Values estimated by a neural network for materials that may not exist (not first-principles results):

With ML-r2SCAN with hybrid band edges, we obtain for a-Sc0.8Y0.2O1.5 deposited on GaAs (remark: a learned potential made the glass; this method failed a lab check) a conduction band discontinuity (insulator relative to the semiconductor) of 1.97 eV.
Calculations on CaF2(111) with a ZrGeO4(001) overlayer, coincidence cell 2 with ML-r2SCAN+rVV10 (remark: this method failed a lab check) yield a work of separation of 0.89 J/m2.